# Output of a DFT surrogate for possibly hypothetical materials (not first-principles results)

[ML-HSE06] IrPaBa15FrO20 (Imma): estimated bandgap = 1.78 eV